# Neural-network predictions for possibly hypothetical materials (not simulated directly)

Li2Ti3Pd2RhAl3 (Imm2) | ML-HSEsol | predicted VBM–CBM gap: 0.95 eV
Cs13Te3H2I7 (Pmmn) | ML-r²SCAN+rVV10 | hole mass: 7.2 m₀
interface between V5Si3 and InAlP2(001) | ML-r2SCAN meta-GGA | interfacial energy γ: 1.01 J m⁻²
Fm-3m CaO(100) on R3m MoS2(0001) | ML-r²SCAN+rVV10 with HSE06 band edges | valence band offset Ev(film) − Ev(substrate): -0.01 eV